ML-r2SCAN predicts that Y3MnAl14Ga2 [Immm] has an absorption of a small sphere in water (400 to 700 nm) of 9.8 μm²/μm³.

ML-r2SCAN gives PtCuZn₄ [P4/mmm] an absorption of a small sphere in water (400 to 700 nm) of 21.8 μm²/μm³.

ML-r2SCAN predicts that Y₂TiGa₃Rh [P6₃/mmc] has an absorption of a small sphere in water (400 to 700 nm) of 15.2 μm²/μm³.

ML-r2SCAN predicts that SrZn13Fe8As6Au2 [Pmmm] has an absorption of a small sphere in water (400 to 700 nm) of 11.9 μm²/μm³.

ML-r2SCAN predicts that Y₂Pb₄AlPt₃ [P-4m2] has an absorption of a small sphere in water (400 to 700 nm) of 13.7 μm²/μm³.

ML-r2SCAN predicts that SrMgNi₅Si₂ [P4/mmm] has an absorption of a small sphere in water (400 to 700 nm) of 25.1 μm²/μm³.

ML-r2SCAN predicts that Ca₂LaAg₆BiP₃ [I-42m] has an absorption of a small sphere in water (400 to 700 nm) of 11.8 μm²/μm³.

ML-r2SCAN predicts that Pd₃AuGe [R-3m] has an absorption of a small sphere in water (400 to 700 nm) of 21.3 μm²/μm³.

ML-r2SCAN gives Y₅AgSn₂ [I4/mmm] an absorption of a small sphere in water (400 to 700 nm) of 21.4 μm²/μm³.

ML-r2SCAN gives Mg5Ir2Ag [Pbam] an absorption of a small sphere in water (400 to 700 nm) of 18.4 μm²/μm³.

ML-r2SCAN gives LaCo₃Al₂ [P4/mmm] an absorption of a small sphere in water (400 to 700 nm) of 16.6 μm²/μm³.

ML-r2SCAN predicts that CaLa2Al [Cmcm] has an absorption of a small sphere in water (400 to 700 nm) of 21.3 μm²/μm³.

ML-r2SCAN predicts that CaZn₂Pd₂ [I4/mmm] has an absorption of a small sphere in water (400 to 700 nm) of 27.3 μm²/μm³.

ML-r2SCAN gives MgZn [Pm-3m] an absorption of a small sphere in water (400 to 700 nm) of 7.43 μm²/μm³.

ML-r2SCAN gives VPd9Ag2 [P4/mmm] an absorption of a small sphere in water (400 to 700 nm) of 14.3 μm²/μm³.

ML-r2SCAN gives Zr2TiAu3 [P-62m] an absorption of a small sphere in water (400 to 700 nm) of 16.3 μm²/μm³.

ML-r2SCAN gives Ag₆B₈Mo₆Au₇ [P-3m1] an absorption of a small sphere in water (400 to 700 nm) of 15.6 μm²/μm³.

ML-r2SCAN predicts that SrPtSi3 [I4mm] has an absorption of a small sphere in water (400 to 700 nm) of 15.9 μm²/μm³.

ML-r2SCAN gives CaSnAs₂ [Pnma] an absorption of a small sphere in water (400 to 700 nm) of 8.68 μm²/μm³.

ML-r2SCAN predicts that PdAuSb2 [P-3m1] has an absorption of a small sphere in water (400 to 700 nm) of 16.0 μm²/μm³.

ML-r2SCAN predicts that Ba2Al9Ga9Cu4 [R3m] has an absorption of a small sphere in water (400 to 700 nm) of 8.54 μm²/μm³.

ML-r2SCAN predicts that Zr₇N₈ [R-3m] has an absorption of a small sphere in water (400 to 700 nm) of 27.9 μm²/μm³.

ML-r2SCAN gives HfTi₂CuIr₂Al₃ [Amm2] an absorption of a small sphere in water (400 to 700 nm) of 12.8 μm²/μm³.

ML-r2SCAN gives TiNb₂Ga₄ [I4/mmm] an absorption of a small sphere in water (400 to 700 nm) of 12.3 μm²/μm³.

ML-r2SCAN predicts that Mn₂Co₂Pd₂SiIn [P-4m2] has an absorption of a small sphere in water (400 to 700 nm) of 15.9 μm²/μm³.

ML-r2SCAN predicts that Re₅Al₈ [I4/mmm] has an absorption of a small sphere in water (400 to 700 nm) of 9.3 μm²/μm³.

ML-r2SCAN gives Co₃Ga₄ [R-3m] an absorption of a small sphere in water (400 to 700 nm) of 20.0 μm²/μm³.

ML-r2SCAN gives Y3AlPt2 [P4/mmm] an absorption of a small sphere in water (400 to 700 nm) of 21.8 μm²/μm³.

ML-r2SCAN predicts that Zn₂FeRe₂Mo₂Os₁₂ [P-6m2] has an absorption of a small sphere in water (400 to 700 nm) of 7.51 μm²/μm³.

ML-r2SCAN predicts that La₂Ni₄GaTi [P4/mmm] has an absorption of a small sphere in water (400 to 700 nm) of 15.4 μm²/μm³.

ML-r2SCAN gives LaPdPt₂ [P4/mmm] an absorption of a small sphere in water (400 to 700 nm) of 9.6 μm²/μm³.

ML-r2SCAN gives MgTiNi₆ [P4/mmm] an absorption of a small sphere in water (400 to 700 nm) of 11.0 μm²/μm³.